{"compound": "ZrAg₂Ga₃", "space_group": "#123", "method": "ML-r²SCAN", "plasma frequency [eV]": 5.37}
{"compound": "AlAs/InAlAs (6.25% In) interface, coherently strained to (110)-oriented Si", "method": "ML-HSE06 + SOC", "remark": "this method failed a lab check", "Ev(AlAs) - Ev(In₀.₀₆₂₅Al₀.₉₃₇₅As) [eV]": -0.07}
{"compound": "CaHf(SO₄)₃", "space_group": "#161", "system": "300 K", "method": "ML-r2SCAN+U", "lattice thermal conductivity κ_pure of isotopically pure material [W/mK]": 0.70}
{"compound": "SrInGeH", "space_group": "#156", "method": "ML-r2SCAN+rVV10", "shear elastic modulus [GPa]": 34.4}
{"compound": "CsSc2Mn3Tl5Cl20", "space_group": "P3m1", "method": "ML-r2SCAN+U+rVV10", "predicted band gap [eV]": 1.68}
{"compound": "Cmc21 K2S3(010) on Pnma Sb2Se3(100)", "method": "ML-r2SCAN+rVV10 with HSE06 band edges", "Ev(K₂S₃) - Ev(Sb₂Se₃) [eV]": 0.25}
{"compound": "P4/nmm PrSF(001) on R-3m KPrS2(10-14)", "method": "ML-r2SCAN+rVV10 with HSE06 band edges", "remark": "4f levels left out", "Ev(PrSF) - Ev(KPrS₂) [eV]": -0.36}
{"compound": "Fm-3m InTe(111) on I-42d CuAlS2(103)", "method": "ML-r2SCAN+rVV10 with HSE06 band edges", "remark": "this method failed a lab check", "n-type Schottky barrier [eV]": 1.88}
{"compound": "R3̄m Bi(0001) on R3m InGaZnO₄(112̄0)", "method": "ML-r2SCAN+rVV10 with HSE06 band edges", "remark": "this method failed a lab check", "n-type Schottky barrier [eV]": 0.50}
{"compound": "CdS(0001) with a MoN overlayer", "method": "ML-r²SCAN", "interface energy E_int [J/m²]": -2.20}
{"compound": "Fm-3m Mg2Sn(111) on Pm-3m LaAlO3(110)", "method": "ML-r2SCAN+rVV10 with HSE06 band edges", "Ev(Mg₂Sn) - Ev(LaAlO₃) [eV]": 4.49}
{"compound": "Al0.1875Ga0.8125As0.75Sb0.25/In0.5Al0.1875Ga0.3125P on AlAs0.9375Sb0.0625(001)", "method": "ML-HSE06 + SOC", "remark": "this method failed a lab check", "Ev(Al₀.₁₈₇₅Ga₀.₈₁₂₅As₀.₇₅Sb₀.₂₅) - Ev(In₀.₅Al₀.₁₈₇₅Ga₀.₃₁₂₅P) [eV]": 0.80}
{"compound": "MgSnSiO₅", "space_group": "#15", "system": "300 K", "method": "ML-r2SCAN+U", "lattice thermal conductivity κ_pure of isotopically pure material [W/mK]": 3.6}
{"compound": "CuBe2AlS4", "space_group": "R3m", "method": "ML-r²SCAN", "electronic contribution to the dielectric constant from r2SCAN": 5.83}
{"compound": "Na₂YSn", "space_group": "#121", "method": "ML-r2SCAN+rVV10", "predicted band gap [eV]": 0.00}
{"compound": "Nb₆CuNi₃Bi₄", "space_group": "#10", "method": "ML-r²SCAN", "plasma frequency [eV]": 2.55}
{"compound": "amorphous HfSiO4 on In2AsP", "method": "ML-r2SCAN with hybrid band edges", "remark": "a learned potential made the glass; this method failed a lab check", "conduction-band offset ΔEc (HfSiO₄ relative to In₂AsP) [eV]": 3.85}
{"compound": "film of Fm3̄m ThO₂(111) on F4̄3m BP(111)B", "method": "ML-r2SCAN+rVV10 with HSE06 band edges", "Ev(ThO₂) - Ev(BP) [eV]": -2.86}
{"compound": "cubic trimagnesium diphosphide", "system": "magnesium vacancy migration, ion charge: 2, path: the easiest", "method": "ML-r2SCAN on a learned potential's paths", "activation energy for migration [eV]": 0.71}
{"compound": "F-43m ZnS(100) on Fd-3m Si(110)", "method": "ML-r2SCAN+rVV10 with HSE06 band edges", "Ev(ZnS) - Ev(Si) [eV]": -1.41}
{"compound": "KZnGa₃P₄", "space_group": "#156", "system": "phosphorus-on-gallium antisite defect", "method": "ML-r2SCAN with HSE06 band edges", "remark": "further charges may be stable", "E(+1/0) - E_VBM [eV]": 0.73}
{"compound": "Al₃BC₃", "space_group": "#185", "method": "ML-r²SCAN", "directionally averaged lattice thermal conductivity κl at 300 K for a monoisotopic composition (Peierls–Boltzmann equation, r2SCAN) [W/mK]": 50}
{"compound": "diamond(111) with a La₅Si₃ overlayer", "method": "ML-r2SCAN with HSE06 band edges", "remark": "this method failed a lab check", "n-type Schottky barrier [eV]": 3.99}
{"compound": "RbNaTl₂Cl₄", "space_group": "#10", "method": "ML-r2SCAN+rVV10", "average electron effective mass [m₀]": 0.55}
{"compound": "NbPd₉Al₂", "space_group": "#123", "method": "ML-r²SCAN", "shear elastic modulus [GPa]": 75}
{"compound": "TlZn(SO₄)Cl", "space_group": "#14", "system": "substitutional hydrogen on the oxygen site", "method": "ML-r2SCAN with HSE06 band edges", "remark": "further charges may be stable", "E(+1/0) - E_VBM [eV]": 2.75}
{"compound": "Ba₂DyNbO₆ (barium dysprosium niobate)", "space_group": "#14", "system": "substitutional fluorine on the oxygen site", "method": "ML-r2SCAN with HSE06 band edges", "remark": "further charges may be stable; 4f levels left out", "E(+1/0) - E_VBM [eV]": 4.19}
{"compound": "Zr6Fe2WO8I2Cl6", "space_group": "I4/mmm", "method": "ML-HSE06+D3", "formation energy [eV per atom]": -2.42}
{"compound": "AgBaBi₂MnFe₃O₁₀", "space_group": "#25", "method": "ML-r²SCAN", "formation energy [eV per atom]": -1.64}
{"compound": "amorphous Si24Mg15.4O55.2N5.5", "method": "an ML model of a learned potential", "mass density ρm [g cm⁻³]": 2.58}
{"compound": "MgCo₂Ge", "space_group": "#225", "system": "Ge–Co exchange defect, charge: 0", "method": "ML-r²SCAN", "close anti-site pair energy [eV]": 1.90}
{"compound": "Ir₃O₄", "space_group": "#65", "method": "ML-r2SCAN+U", "formation energy [eV per atom]": -0.62}